Estimates, from a fitted model

For each compound: ML-estimated a lattice parameter [nm]; ML-estimated θ_D [kelvin]; ML-estimated heat conductivity [W m⁻¹ K⁻¹]; ML-estimated formation enthalpy [eV/atom]; ML-estimated melting point [K]
Fe3PdN (Pm-3m), 0.3857 325 10.5 -0.14 1380
Li₂Cu₂S₃O₁₂ (#198), 0.795 435 2.71 -1.62 933
Rb₂.₉₂K₀.₀₈LiGe₂O₈ (#164), 0.749 286 1.23 -1.81 1081
gadolinium manganese nickel oxide (GdMnNiO₄) (#139), 0.5104 426 3.38 -2.45 1798
Sm₂.₂₆Si₂Mg₀.₇₄ (#127), 0.761 345 5.2 -0.74 1747
titanium gallium nitride (Ti₁₀Ga₆N) (#162), 0.734 418 3.87 -0.64 1725
ScCPt₃ (#189), 0.4973 250 8.0 -0.64 1680
rhodium aluminum antimonide (Rh₂AlSb) (#225), 0.5911 293 20.0 -0.75 1809
silver samarium silicide (AgSmSi) (#189), 0.701 333 2.27 -0.63 1724
Ba₀.₉₈₂Mn₀.₀₁₈O₂H₂ (#164), 0.4828 263 3.41 -1.94 940
TaTeFe (#216), 0.636 259 4.55 -0.19 1644
NaMg₄As₂.₉₁P₀.₀₉O₁₂ (#122), 0.892 571 3.15 -2.35 1527
iron aluminum holmium oxide (Fe₂.₇₂Al₀.₁₁₈₈Ho₀.₀₀₁₂O₄) (#227), 0.782 561 8.1 -1.76 1763
LaLuSe2O (P4/nmm), 0.4554 238 1.83 -2.79 1878
strontium ytterbium lanthanum fluoride (Sr₂.₁Yb₀.₀₅La₀.₀₁₅F₀.₉) (#225), 0.890 197 1.04 -1.82 1192
CaBiS2F (P4/nmm), 0.3952 244 1.74 -1.87 1301
PrCoS3 (Pm-3m), 0.5537 319 1.80 -1.43 1442
Mn6SmGe2Sn4 (P6/mmm), 0.5369 318 5.6 -0.27 1305
calcium aluminum germanide (Ca₁₄Al₈Ge₃) (#148), 0.941 345 2.94 -0.45 1194
Cu₂ZnSnS₀.₇₄Se₃.₂₆ (#82), 0.5565 254 2.55 -0.50 1126
Tl₃Sb₂Br₉ (#164), 0.679 119 0.353 -0.77 645
CaScGe₄N₇ (#186), 0.6060 580 5.8 -0.72 1892
barium titanium niobium oxide (BaTi₀.₉₂Nb₀.₀₈O₃) (#221), 0.4022 458 4.21 -3.43 2023
CdF₆Pb (#166), 0.5443 197 2.18 -2.16 801